Task: estimate the ML-r2SCAN+rVV10 with HSE06 band edges result for 1L SnSe on a VSe2 electrode (remark: this method failed a lab check).
Answer: electron Schottky barrier 1.46 eV